Rough figures, taken from calculations and perturbed at random.

The predicted metastable (3+/2+) level relative to the valence band maximum for the complex formed by substitutional Ta on the Sn site and an O vacancy defect (TaSn–VO) in rutile stannic oxide, using approximate PBE0, is 2.63 eV.
For a vertical yttrium oxyiodide/MoTeSe heterostructure of monolayers, the band offset CBM(YOI) − CBM(MoTeSe) at the approximate r2SCAN+rVV10 with HSE06 band edges level of theory is about 1.7 eV.
As for the complex formed by substitutional O on the N site and a N vacancy defect (ON–VN) in beta-silicon nitride (P6_3/m), the metastable (+/0) level relative to the valence band maximum with approximate hybrid DFT (HSE06) comes out at 1.31 eV.
For the β-Al1.5In0.25Ga0.25O3/β-Al0.5Ga1.5O3 heterojunction on β-Ga2O3(001), the band offset CBM(β-Al0.5Ga1.5O3) − CBM(β-Al1.5In0.25Ga0.25O3) expected from approximate dielectric-dependent hybrid + SOC is about -0.70 eV.
Density functional theory with approximate r2SCAN+rVV10 with HSE06 band edges puts the band offset CBM(Ga2AsP) − CBM(BaSrTi2O6) for P-4m2 Ga2AsP(112) [zincblende (110)] on I4mm BaSrTi2O6(100) [perovskite (110)] at 1.46 eV.
For a vertical molybdenum disulfide/bismuth oxyiodide heterostructure of monolayers, we find the approximate r2SCAN+rVV10 with HSE06 band edges band offset CBM(MoS2) − CBM(BiOI) to be about 0.91 eV.
For a system consisting of the complex formed by substitutional Ag on the Zn site and an interstitial H atom (Ag_Zn–H_i) in zinc-blende ZnS (F-43m), the approximate hybrid DFT (HSE06) (0/2-) level's depth below the conduction band minimum is 0.17 eV.
Modelling interstitial N diffusion in rutile germania (q = +1) with approximate hybrid DFT (HSE06), one finds that the 3D migration energy barrier E_m is about 0.56 eV.
